Machine-learning estimates, not calculations

Crystal  Method  Remark  Work of separation (WoS) [J/m²]
YH2(110) [Fm-3m]/Ti5Al2C3(0001) [R-3m]  ML-estimated r²SCAN+rVV10  -  1.9
SrHg(110) [Pm-3m]/NbAs(103) [I41md]  ML-estimated r²SCAN+rVV10  -  1.6
Po(100) [Pm-3m]/YPtSb(100) [F-43m]  ML-estimated r²SCAN+rVV10  this method failed a lab check: work of separation  1.2
Cu3PSe4(010) [Pmn21]/RbLaSe2(0001) [R-3m]  ML-estimated r²SCAN+rVV10  -  0.3